Estimated by a model fitted to DFT

{"formula": "R-3m KHoS2(10-14)/R-3m KPrO2(10-14)", "xc": "surrogate r2SCAN+rVV10", "separation work [J/m^2]": 0.81}
{"formula": "P63/mmc Os(10-10)/I4/mmm KAgO(110)", "xc": "surrogate r2SCAN+rVV10", "remark": "this method failed a lab check: work of separation", "separation work [J/m^2]": 0.9}